Neural-network predictions for real and hypothetical materials (not first-principles results):

Compound, Space group, Theory, Predicted bandgap energy [eV]
NiMg₂In₃, "Cmmm, #65", ML-DFT (r2SCAN), 0.00
CaAgScS3, Amm2, ML-DFT (r2SCAN), 1.06